crystal & symmetry & functional & estimated dE_g/d ln V [eV] \\
\hline
KLuTe2 & R-3c & ML-r2SCAN & 2.74 \\